Approximate values: calculated results with some random noise added.

For Bi substituting for Si at the interface between GaP and the Si(001) substrate (1.69 × 10¹⁴ atoms per square centimeter), approximate HSE06 hybrid DFT gives the ΔE_seg (bulk Si → interface) as 0.03 eV.
Using approximate r²SCAN (VASP, relaxed, spin orbit: False), we find that the E_seg relative to the bulk for substitutional Sb on Ge site 3 of plane 3, with 2 Ge and 2 Si nearest neighbors, in sample 9 of an amorphous Ti0.50(Si,Ge)0.50 contact to Si0.5Ge0.5 is about -0.33 eV.
The approximate HSE06 hybrid DFT data give the pair binding energy (neutral defects, energy cost of separating the pair) for the (Va_Si + Va_Si) complex in diamond cubic Si as about 2.75 eV.
With exchange and correlation described by approximate r²SCAN+rVV10 with HSE06 band edges, the conduction band offset (film relative to the substrate) for Pa-3 PtP2(100) on Cmcm Sr3Sn2O7(100) is about 0.8 eV.
In the approximate r2SCAN meta-GGA description of Sn migration by the interstitial mechanism in InP (F-43m, zinc-blende, charge +2), the barrier to long-range migration in three dimensions is 1.22 eV.
Q: What is the approximate r2SCAN meta-GGA E(−/+) - E_VBM for O_N in beta-Si3N4 (remark: the host may rearrange around O_N(-1))? A: 3.39 eV.
The table lists the approximate r2SCAN meta-GGA Q (diffusion) for migration of the Mo_Ir–Va_Ir pair in fcc Ir as about 3.99 eV.
Using approximate HSE06 hybrid DFT, we find that the pair binding energy (neutral defects, energy cost of separating the pair) for the (Ca_Ga + Li_Ga) complex in monoclinic Ga2O3 is about 1.78 eV.
Q: What is the approximate HSE06 hybrid DFT [0 0 1] migration barrier for Mg hopping between interstitial positions in β-Si3N4 (q=+2)? A: about 0.54 eV.
In the approximate PBE0 description of F on O's site next to N on O's site in monoclinic ZrO2 (P21/c) (remark: F_O–N_O(+5) may not be converged), the E(3+/5+) - E_VBM is about 1.76 eV.
